Neural-network predictions for possibly hypothetical materials

amorphous Se96Sr4 oxynitride with 17% N
functional: an ML model of a learned potential
density: 3.8 g/cm³

Ag<sub>2</sub>Ti<sub>6</sub>Er<sub>3</sub>NaO<sub>18</sub> (P-1, triclinic)
functional: ML-HSE06, on the structure from r2SCANh
electronic permittivity in HSE06: 4.6